Estimated by a model fitted to DFT

{"compound": "tetragonal Gd2BiO2(103) on cubic TiN(100)", "method": "ML-r²SCAN+rVV10", "work of separation [J/m²]": 1.3}
{"compound": "hexagonal Tc(10-11) on cubic YNi2(100)", "method": "ML-r²SCAN+rVV10", "work of separation [J/m²]": 4.1}
{"compound": "cubic Na(111) on hexagonal Cr2AlC(0001)", "method": "ML-r²SCAN+rVV10", "work of separation [J/m²]": 1.3}
{"compound": "Sn-terminated 211 MAX-type Ti2SnC(0001) covered by La(001)", "method": "ML-r²SCAN+rVV10", "remark": "this method has passed no lab check, and failed one on pairs that react", "work of separation [J/m²]": 2.6}
{"compound": "cubic Cu3Au(110) on cubic HfN(100)", "method": "ML-r²SCAN+rVV10", "work of separation [J/m²]": 2.4}
{"compound": "orthorhombic perovskite-type LaScO3(010) covered by Pb(111)", "method": "ML-r²SCAN+rVV10", "remark": "this method failed a lab check: a work of adhesion's change between two substrates", "work of separation [J/m²]": 1}
{"compound": "tetragonal Pt2Si(100) on cubic BN(110)", "method": "ML-r²SCAN+rVV10", "remark": "this method failed a lab check: work of separation", "work of separation [J/m²]": 1}
{"compound": "cubic Fe(110) on orthorhombic ZrTe5(010)", "method": "ML-r²SCAN+rVV10", "work of separation [J/m²]": 1.4}
{"compound": "orthorhombic YSi(010) on rhombohedral Sb(0001)", "method": "ML-r²SCAN+rVV10", "work of separation [J/m²]": 1.2}
{"compound": "hexagonal Pt2Ge(11-21) on monoclinic Nb2O5(100)", "method": "ML-r²SCAN+rVV10", "remark": "this method failed a lab check: work of separation", "work of separation [J/m²]": 1}
{"compound": "cubic Cr(100) on orthorhombic Ru4Si3(001)", "method": "ML-r²SCAN+rVV10", "work of separation [J/m²]": 4.1}
{"compound": "cubic V3Sn(110) on tetragonal WSi2(001)", "method": "ML-r²SCAN+rVV10", "work of separation [J/m²]": 5.4}